PZT 60/40 (Pb5Zr3Ti2O15) (Cm, no. 8) was studied in ML-r2SCAN (remark: without LO-TO splitting), where its highest optical phonon frequency at Γ equals 775 cm-1. a (210)-oriented L12 TmIn3 surface was studied in ML-r2SCAN, where its electron work function equals 3.93 eV. Within ML-r2SCAN, amorphous Al74Ni16Hf10 oxide (remark: a learned potential made the glass) is found to have a static relative permittivity εr of 10.3. V3Sn/Ge(001) was studied in ML-r2SCAN with HSE06 band edges (remark: this method failed a lab check), where its electron Schottky barrier equals 0.58 eV. amorphous (SnO2)0.64(SiO2)0.36 was studied in ML-r2SCAN+rVV10 (remark: a learned potential made the glass), where its Young's modulus equals 90 GPa. Within ML-HSE06, Sn on Mg's site in Mg6SeS5 (C2/m) (remark: further charges may be stable) is found to have a charge-state transition level (1+/0) referenced to the VBM of 1.79 eV. Within ML-HSE06+SOC, the CdSe–Ge heterointerface, (001) orientation, at the in-plane lattice constant of Al0.5Ga0.5Sb (remark: this method failed a lab check) is found to have a valence band lineup (first layer measured from the second layer) of -1.48 eV. Within ML-r2SCAN, Fe and V on each other's sites in VFe6AsP (Pnma) (charge: 0) is found to have an E_f (close antisite pair) of 0.22 eV.